ML estimates for possibly hypothetical materials (not first-principles results)

## Cu2Ir3PtW10 (Pm)
ML-r2SCAN results
predicted Eg: 0.00 eV

## Fe9Ga7 (Cmmm), Fe and Ga on each other's sites, charge: 0
ML-r2SCAN results
energy cost of swapping two nearby atoms: 0.46 eV

## non-crystalline Ga36Si9As8Te47 (at.%)
ML-r2SCAN results
remark: a learned potential made the glass
static dielectric constant: 15.0

## magnesium palladium fluoride (MgPdF6) (I-43m), V_F center
ML-r²SCAN with HSE06 band edges results
remark: further charges may be stable
(0/+) donor level above the valence band: 1.32 eV

## La2SiO4S (Cmce)
ML-r2SCAN results
remark: without LO-TO splitting
highest phonon wavenumber at q = 0 (without LO–TO splitting): 976 cm-1

## non-crystalline Si27Sb26Se14S33 (at.%)
ML-r²SCAN+D3 results
remark: a learned potential made the glass
formation energy: -0.32 eV/atom

## lithium barium yttrium sulfide (LiBaYS3) (Cmcm), (011) surface
ML-r2SCAN results
ionization energy: 5.39 eV

## Ag2GeTeSeS (P-1)
ML-r²SCAN and r²SCAN+rVV10 results
high-frequency relative permittivity: 9.2

## Ba3PdZrSe4S2 (Cc), K_Ba center
an ML model of the study of a defect (r²SCAN, against HSE06's band edges, with one trapped carrier's self-interaction removed) results
remark: further charges may be stable
formation energy of the defect with the Fermi level at mid-gap, under growth conditions that favour it: 0.19 eV

## cesium europium oxide (CsEuO2) (P6_3/mmc)
ML-r2SCAN results
hole effective mass: 3.01 m0

## calcium niobium oxide (Ca2Nb2O7) (C2/m), Pr_Ca center
ML-r²SCAN with HSE06 band edges results
remark: further charges may be stable; 4f levels left out
(0/+) donor level above the valence band: 4.67 eV

## Tm on c-BN(110)
ML-r2SCAN results
interfacial energy γ: 0.75 J m-2

## non-crystalline Si31Te25S44 (at.%)
ML-r²SCAN+rVV10 results
remark: a learned potential made the glass
Young's modulus: 13.5 GPa

## PdSn/α-Ga2O3(0001) contact
ML-r²SCAN with HSE06 band edges results
remark: this method failed a lab check
electron barrier height: 1.53 eV

## PtScO4 (I41md), neutral O vacancy, O-rich
ML-r2SCAN results
ΔEf: 1.57 eV

## GaN–amorphous Hf0.9La0.1O1.95 interface
ML-r²SCAN with hybrid band edges results
remark: a learned potential made the glass; this method failed a lab check
electron barrier height: 1.88 eV

## ordered MgZr0.5Ti0.5Ga2O6 (P-1)
ML-HSE06 results
high-frequency relative permittivity: 3.70

## Gd2Ti2O7 (P21/c), (001) surface, from the bulk band edges
ML-HSE06 results
ionization energy: 7.95 eV

## amorphous Si41Sn27Sc24Zn8 oxide
ML-r²SCAN with HSE06's shift results
remark: a learned potential made the glass; this method failed a lab check
predicted optical band gap Eg from the Tauc plot: 4.37 eV

## CaMg3S4 (I-42m), Mg and S on each other's sites, charge: 0
ML-r²SCAN+rVV10 results
energy cost of swapping two nearby atoms: 6.99 eV

## Rb3RuH7 (Fmm2)
ML-r2SCAN results
conduction-band effective mass: 0.84 m0

## monolayer PdS2 on Bi(01-12)
ML-r²SCAN+rVV10 with HSE06 band edges results
remark: this method failed a lab check
electron barrier height: 0.46 eV

## non-crystalline (In2O3)0.515(SnO2)0.288(WO3)0.197
ML-r2SCAN results
remark: a learned potential made the glass
static dielectric constant: 16.6

## rubidium manganese oxide (Rb2Mn3O4) (Ibam)
ML-HSE06 results
predicted Eg: 2.60 eV